Approximate values from a learned model for materials that may not exist (not simulated directly).

We ran ML-r²SCAN+U, with HSE06's ε∞ on Cd₃CuOF₆ (Pmm2) and found that its ε(0) is 8.3. When In₂CoPdO₆ (P2₁/c) is calculated with ML-r²SCAN+U and HSE06, the ε(0) is 17.3. We ran ML-r²SCAN and r²SCAN+rVV10 on CaCdGe2As4 (I-4) and found that its ε(0) is 16.5. We ran ML-r²SCAN on Li₂Mg(CO₃)₂ (R-3m) and found that its ε(0) is 7.2. When Co₄B₆O₁₃ (I-43m) is calculated with ML-r²SCAN+U and HSE06, the ε(0) is 6.8. When RaCaAs₂O₇ (P2₁) is calculated with ML-r²SCAN, the ε(0) is 8.8. We ran ML-r²SCANh on LiSr₂Ga(CN₂)₄ (Pban) and found that its ε(0) is 9.8. When Ba₃NbF₁₀ (Cmcm) is calculated with ML-r²SCAN, the ε(0) is 10.4. When RaLaYO₄ (I4mm) is calculated with ML-r²SCAN, the ε(0) is 32.8. We ran ML-r²SCAN on Na₃Mg(CO₃)(AsO₄) (P2₁/m) and found that its ε(0) is 6.6. When Ra₄Bi₂O (I4mm) is calculated with ML-r²SCAN and r²SCAN+rVV10, the ε(0) is 24.9. We ran ML-r²SCAN on CaMgVO₄ (Cmcm) and found that its ε(0) is 11.7. When TlTaO3 (P4mm) is calculated with ML-r²SCAN+U, the ε(0) is 56.0. We ran ML-r²SCAN on SrLaNbAgS5 (P-1) and found that its ε(0) is 21.6. When Ag₂MgSnS₄ (P-42m) is calculated with ML-r²SCAN, the ε(0) is 8.5. We ran ML-r²SCAN on MgB4O7 (Cc) and found that its ε(0) is 7.9. When CaCr2F12 (P-1) is calculated with ML-r²SCAN+U+rVV10 and HSE06, the ε(0) is 5.62. We ran ML-r²SCAN and r²SCAN+rVV10 on Rb₂BaLa₂Zn₂S₇ (Cmcm) and found that its ε(0) is 11.9. We ran ML-r²SCAN on Cs₇La₇CdSi₈O₃₁ (P2₁2₁2₁) and found that its ε(0) is 12.4. We ran ML-r²SCAN and r²SCAN+rVV10 on Sr8Sn3As6Se4I2 (P63mc) and found that its ε(0) is 12.9. When NaAsTeO6 (P-31c) is calculated with ML-r²SCAN, the ε(0) is 7.3. When Cu₂HfSe₃ (C2/m) is calculated with ML-r²SCAN, the ε(0) is 15.4. We ran ML-r²SCAN and r²SCAN+rVV10 on In₂BiOsSe₆ (R3m) and found that its ε(0) is 23.0. We ran ML-r²SCAN and r²SCAN+rVV10 on CuIn₅Te₈ (C2) and found that its ε(0) is 13.4. When Li₂PbI₄ (Cmmm) is calculated with ML-HSEsol, the ε(0) is 19.5. We ran ML-r²SCAN on RaF₂ (P4₁2₁2) and found that its ε(0) is 8.5. We ran ML-r²SCAN on Sr₅O(PO₄)₃ (P6₃/m) and found that its ε(0) is 9.2. When Gd2Sn3SO5 (P63/mmc) is calculated with ML-r²SCAN, the ε(0) is 22.9. When Sm₆Np₃Se₁₀S₅ (P-6) is calculated with ML-r²SCAN, the ε(0) is 21.5. We ran ML-r²SCAN on Bi₁₆Sc₁₅AsO₄₈ (I4) and found that its ε(0) is 42.9. When Li₆Mg₃Ti₃Se₈S₄ (I222) is calculated with ML-r²SCAN, the ε(0) is 15.1. When AgPaVS₄ (P2₁/c) is calculated with ML-r²SCAN and HSE06, the ε(0) is 18.6.